# A fitted model's guesses for real and hypothetical materials (not simulated directly)

According to ML-r2SCAN and r2SCAN+rVV10, Bi3InSn2Te8 [No. 12] has an electronic contribution to the dielectric constant of 23.3. According to ML-r2SCAN, C22H38N2O6S2 [No. 2] has an electronic part of the relative permittivity at the r²SCAN level of 2.50. According to ML-r2SCAN, CsLi2Y6Sc3Te15 [No. 1] has an electronic part of the relative permittivity at the r²SCAN level of 7.34. According to ML-r2SCAN, Li2CeF6 [No. 162] has an electronic part of the relative permittivity at the r²SCAN level of 2.60. At the ML-r2SCANh level, AgTaOs2O5F6 [C2/c] shows an electronic contribution to the dielectric constant of 5.07. According to ML-r2SCAN, BaMgTe2 [Fdd2] has an electronic contribution to the dielectric constant of 5.50. According to ML-r2SCAN, ZnGa2SiAs4 [I-42m] has an electronic contribution to the dielectric constant of 11.1. At the ML-r2SCAN level, K3Pb(HF2)F6 [No. 15] shows an electronic contribution to the dielectric constant of 2.03. At the ML-r2SCAN level, La2Be2SiO7 [P-421m] shows an electronic contribution to the dielectric constant of 3.54. According to ML-HSE06, on the structure from r2SCAN+U, PdAuTeO6 [No. 15] has an electronic contribution to the dielectric constant of 7.29. According to ML-r2SCAN, Sc3AsP2O12 [No. 4] has an electronic contribution to the dielectric constant of 3.31. According to ML-r2SCAN, NiAl2GeO6 [No. 146] has an electronic contribution to the dielectric constant of 3.81. According to ML-r2SCAN+rVV10 and PBEsol+U, ZnGa2SSe3 [P1] has an electronic contribution to the dielectric constant of 7.00. According to ML-r2SCAN, Cr2Si3H10C3N2 [P3m1] has an electronic part of the relative permittivity at the r²SCAN level of 4.45. At the ML-HSE06 level, NaTeO2(AsO4) [No. 2] shows an electronic contribution to the dielectric constant of 3.07. At the ML-r2SCAN level, CaC2O2N2 [Cc] shows an electronic contribution to the dielectric constant of 3.17. According to ML-HSE06, Ba2GeSe2S2 [No. 11] has an electronic contribution to the dielectric constant of 4.90. At the ML-HSE06 level, CaBiGaO5 [No. 194] shows an electronic contribution to the dielectric constant of 3.78. According to ML-HSE06, Mg3Nb2O8 [R-3m] has an electronic contribution to the dielectric constant of 3.27. At the ML-HSE06 level, lanthanum orthotantalate [No. 29] shows an electronic contribution to the dielectric constant of 4.40. At the ML-r2SCAN level, Cs2CaCd2Se4 [No. 12] shows an electronic part of the relative permittivity at the r²SCAN level of 4.82. According to ML-HSE06, trirutile-type nickel(II) antimonate has an electronic contribution to the dielectric constant of 4.06. According to ML-r2SCAN, calcium titanium trioxide [No. 161] has an electronic part of the relative permittivity at the r²SCAN level of 5.23. According to ML-r2SCAN, Co2Ti3O8 [No. 12] has an electronic contribution to the dielectric constant of 5.86.